Estimates, from a fitted model

Columns: ML-estimated thermal conductivity [W/(m K)]; ML-estimated formation enthalpy [eV/atom]
BaPtBr2O8: 1.81 -0.72
LiErTe2: 1.50 -1.44
SrSn(AsO4)2: 3.61 -1.99
NiSnS: 2.84 -0.46
LiMgO: 34.9 -2.07
Mn0.3Ge0.7O: 2.77 -1.57
NaYIn2O5: 3.43 -2.45
ZnSnP0.94As1.06: 3.70 -0.28
K2RuBr6: 0.63 -1.16
Cd0.97Zn0.03Te: 3.52 -0.51
KAg2I3: 0.187 -0.76
KH6ClO7: 1.04 -0.85
cubic Ba4GeP4 (P-43n): 1.15 -1.10
Na6Zn7S10: 1.86 -1.13
Ag3NbS3.65Se0.35: 0.68 -0.52
Ag8As5InSr2: 1.09 -0.34